Estimates, from a fitted model

# ML-estimated band gap [electron-volts]; ML-estimated Young's modulus [gigapascals]
CuCd₅O₆ (Fm-3m, No. 225): 2.1 111
RbCa₂FeBr₂O₃: 2.7 41.1
Bi₀.₂₅Tb₀.₇₅TeI: 1.1 35.2
Rb2FeCu3S4: 1.3 49.2
CsPb2Cl2.17Br2.83: 4.0 20.6
KFeGeS₄: 1.8 29.6
Ta₂Ni₂O₇: 3.3 232
Ba₀.₇Rb₀.₃B₆: 2.2 286